Neural-network predictions for materials that may not exist:

We ran ML-r2SCAN on Gd$_{2}$CrInB$_{2}$N$_{6}$ (P2$_{1}$/m, no. 11) (remark: without LO-TO splitting) and found that its highest Γ-point phonon frequency is 1444 cm⁻¹.
When ordered Ga$_{0.2}$Al$_{0.8}$As (P2$_{1}$, no. 4) (temperature: 300) is calculated with ML-r2SCAN, the average lattice thermal conductivity κ$_{L}$ at 300 K without isotope scattering (Boltzmann transport equation, r2SCAN) is 42 W/m-K.
We ran ML-r2SCAN+rVV10 on ferroelectric orthorhombic ZrO$_{2}$(110) on Bi$_{12}$GeO$_{20}$(110) (remark: this method failed a lab check) and found that its work of separation is 1.5 J/m2.
We ran ML-r2SCAN on RbBeV$_{4}$SiO$_{7}$ (Cmm2, no. 35) and found that its optical dielectric constant calculated with r2SCAN is 5.6.
When Pt$_{2}$Te$_{3}$ (R$\bar{3}$c, no. 167) is calculated with ML-HSE06, the predicted bandgap energy is 0.0 eV.
When Cu/Ga site exchange in YCuGa (Pnma, no. 62) (charge: 0) is calculated with ML-r2SCAN, the energy cost of swapping two nearby atoms is 0.5 eV.
When Se/Zr site exchange in Zr$_{2}$Se$_{3}$ (P$\bar{3}$1c, no. 163) (charge: 0) is calculated with ML-r2SCAN+rVV10, the energy cost of swapping two nearby atoms is 6.5 eV.
When Sr$_{2}$CuFe$_{2}$ (I4$_{1}$/acd, no. 142) is calculated with ML-HSE06, the predicted bandgap energy is 0.0 eV.
When Sr$_{9}$CeYAsS$_{3}$O$_{20}$ (P$\bar{1}$, no. 2) is calculated with ML-r2SCAN+U and HSE06, the ε$_{∞}$ is 3.4.
When Rb$_{2}$TiIBr$_{3}$F$_{2}$ (C2/m, no. 12) is calculated with ML-r2SCANh, the formation energy from the elements is -2.3 eV per atom.
When the interface of NaSbO$_{3}$ with Sr$_{x}$Pb$_{1-x}$TiO$_{3}$ (x = 0.5), strained to La$_{0.5}$Y$_{0.5}$ScO$_{3}$ (001) is calculated with an ML model of a dielectric-dependent hybrid+SOC (remark: this method failed a lab check), the E$_{v}$(first layer) - E$_{v}$(second layer) is -1.6 eV.
When interstitial P in CaP2O6 (C2/m) is calculated with ML-DD-RSH-CAM (remark: further charges may be stable), the (+/0) level relative to the valence band maximum is 6.4 eV.